Estimated by a model fitted to DFT

With ML-predicted r2SCAN+rVV10, we obtain for a cubic ZrMo2(111)/SiC(110) [F-43m] stack (remark: this method failed a lab check: work of separation) a W_sep of 4 J m⁻².

Calculations on a tetragonal Mo3B2(201)/half-Heusler LiZnN(110) stack with ML-predicted r2SCAN+rVV10 (remark: this method failed a lab check: work of separation) yield a W_sep of 3 J m⁻².